ML-r2SCAN meta-GGA predicts that TaCoZn amorphous alloy (atomic ratio Ta:Co:Zn = 41:36:23) (remark: a learned potential made the glass) has an energy of formation from the elements of 0.07 eV atom⁻¹. ML-r²SCAN+U gives monoclinic LiNi2O(AsO4) [Cc, no. 9] a heat of formation of -1.55 eV atom⁻¹. ML-r2SCAN meta-GGA predicts that tetragonal SbON [I41md, no. 109] has a r2SCAN-calculated ε_inf of 4.96. ML-PBEsol+U predicts that monoclinic Fe3CuNiAg5F24 [P21/c, no. 14] has a high-frequency dielectric constant of 4.68.